{"formula": "ordered AgBS0.5Se1.5", "sg": "C2, #5", "xc": "ML-r2SCAN+rVV10", "zone-center wavenumber νLO of the highest longitudinal mode [1/cm]": 658}
{"formula": "Co3Cu6NiSr6", "sg": "P-31c, #163", "xc": "ML-r²SCAN", "remark": "probably metallic, and in good metals electrons carry most of the heat", "κL,min [W m-1 K-1]": 0.52}
{"formula": "Ti5Ni2Pd2Rh", "sg": "P42/nnm", "xc": "ML-r²SCAN", "DOS at the Fermi level [per eV per atom]": 0.9}
{"formula": "Al3Ni2Pd", "sg": "P4/mmm, #123", "xc": "ML-r²SCAN", "minimum plasma energy ħω_p [eV]": 6.6}
{"formula": "F3Sc", "sg": "R-3c, #167", "xc": "ML-r²SCAN", "refraction index": 1.46}
{"formula": "YMn3Si2", "sg": "Pmmn", "xc": "ML-r²SCAN", "DOS at the Fermi level [per eV per atom]": 0.53}
{"formula": "PaRb2S3", "sg": "C2/m, #12", "xc": "ML-r2SCAN+rVV10", "estimated band gap with SOC [eV]": 0.7}
{"formula": "Li6MoN4", "sg": "P4_2/nmc, #137", "xc": "ML-r²SCAN", "DOS effective mass m*_DOS (holes) [mₑ]": 2.8}